# Machine-learning estimates for known or invented materials

Compound; Symmetry; Method; Optical permittivity ε_opt
gallium bismuth actinium oxide Ga₂BiAcO₆; R3, #146; ML-HSE06; 4.82
BeGeP₂; I-42d, #122; ML-HSE06; 9.1